compound  symmetry  case  method  remark  result
triclinic CO6Zr2  P-1  -  ML-DFT-HSE06  without LO-TO splitting  highest Γ-point phonon frequency 1666 cm⁻¹
Ag(001)/TiN(110) interface  -  -  ML-r2SCAN+rVV10  this method failed a lab check  ideal work of separation 1.98 J m⁻²
In0.75Al0.25As0.5625P0.4375/AlAs0.375Sb0.625 heterostructure on a (001) In0.375Al0.625As substrate  -  -  ML-HSE06 + SOC  this method failed a lab check  VBO (In0.75Al0.25As0.5625P0.4375 − AlAs0.375Sb0.625) -0.48 eV
monoclinic Cs2F6KTl  C2/m  -  ML-DFT-r2SCAN  -  heat of formation -2.69 eV atom⁻¹
amorphous Si77La17Ti6 oxide  -  -  ML-DFT-r2SCAN  a learned potential made the glass  energy of formation per atom -3.07 eV atom⁻¹
trigonal CaCsO8ReW  P3m1  300 K  ML-DFT-r2SCAN  -  monoisotopic lattice thermal conductivity 0.75 W/m·K
non-crystalline In0.68Ga0.2Zn0.12O1.44  -  -  ML-r2SCAN+rVV10  a learned potential made the glass  ΔE_form -1.80 eV atom⁻¹
interface between CoPt and SiO2  -  -  ML-DFT-r2SCAN  a learned potential made the glass  W_sep (unrelaxed) 0.58 J m⁻²
LaZn3P3  Pnma  (010) surface, from the bulk band edges  ML-DFT-r2SCAN  -  IP 4.34 eV
Ag(111)/NaCl(110) interface  -  -  ML-r2SCAN+rVV10 with HSE06 band edges  -  Schottky barrier Φ_n 2.84 eV
KTbGeO4  Pnma  -  ML-DFT-r2SCAN  without LO-TO splitting  highest Γ-point phonon frequency 847 cm⁻¹
trigonal HfPS2Sc  P3m1  -  ML-r2SCAN+rVV10, without spin-orbit coupling, averaged at 300 K, over all directions  -  direction-averaged hole mass 0.58 m_e
monolayer MoSSe (S side down) on NbS2  -  -  ML-r2SCAN+rVV10 with HSE06 band edges  this method failed a lab check  Schottky barrier Φ_n 1.55 eV
tetragonal AlGa3P4  I-42m  -  ML-DFT-r2SCAN  -  electronic part of the relative permittivity at the r²SCAN level 8.8
orthorhombic KNbO3(100)/cubic ErNiSb(100)  -  -  ML-r2SCAN+rVV10 with HSE06 band edges  4f levels left out  VBO (KNbO3 − ErNiSb) -3.64 eV
trigonal C4Mg6O7S4  P-3m1  -  ML-DFT-r2SCAN  -  heat of formation -1.78 eV atom⁻¹
Ba0.5Pb0.5Zr0.25Ti0.75O3/K0.5Na0.5Ta0.25Nb0.75O3 on Na0.5Ag0.5SbO3(001)  -  -  an ML model of a dielectric-dependent hybrid + SOC  this method failed a lab check  CBO (K0.5Na0.5Ta0.25Nb0.75O3 − Ba0.5Pb0.5Zr0.25Ti0.75O3) -0.24 eV
monoclinic O48SbW12Y11  Cm  -  ML-r2SCAN+U  -  hole effective mass 9.2 m_e
non-crystalline Ba0.79Te0.21O1.21  -  -  ML-DFT-r2SCAN  a learned potential made the glass  ε(0) 15.6
(102)-oriented tetragonal GeSi2Sn surface  I-42d  -  ML-DFT-r2SCAN  -  IP 4.96 eV
tetragonal zinc tin nitride  I-42d  substitutional Sr impurity at the Zn site  ML-DD-RSH-CAM  further charges may be stable  acceptor level (0/-1) above E_v 2.04 eV
Sr4Zn2O7  Cmc21  -  ML-DFT-HSE06  -  electronic part of the relative permittivity (ε_el) 3.59
monoclinic CuNi4O5  C2/m  -  ML-r2SCAN+U and HSE06  -  electronic part of the relative permittivity (ε_el) 5.19
orthorhombic La3PbSn2Zr2  Cmcm  -  ML-DFT-r2SCAN  -  G 35.5 GPa
(01-11)-oriented A-type terbium(III) oxide surface  -  from the bulk band edges  ML-DFT-HSE06  4f levels left out  IP 6.48 eV
(120)-oriented orthorhombic BeFe3Mg2S12Sn surface  Amm2  -  ML-DFT-r2SCAN  -  IP 5.32 eV
non-crystalline Ge22Sb21Te57  -  -  ML-DFT-HSE06  a learned potential made the glass  estimated bandgap energy with band tails omitted 1.21 eV
rhombohedral Br8K3SnTl3  R-3m  -  ML-r2SCAN+rVV10  -  heat of formation -1.32 eV atom⁻¹
orthorhombic FTi5V4  Immm  neutral vanadium monovacancy, vanadium-rich environment  ML-DFT-r2SCAN  -  formation energy E_f 1.78 eV
Ru9Ga8As2  I4/mmm  (001) surface  ML-RPBE  -  RPBE ΔE_ads(*H) -0.12 eV
amorphous Ge14Sb5S49Te32  -  -  ML-r2SCAN+rVV10  a learned potential made the glass  Young's modulus (Y) 17.0 GPa
PdBi2/1L SnSe contact  -  -  ML-r2SCAN+rVV10 with HSE06 band edges  this method failed a lab check  Schottky barrier Φ_n 0.60 eV